1. Pt4Zn4Ge19 (space group I-43m), (1 0 0) slab: ML-r2SCAN E_surf 0.87 J/m^2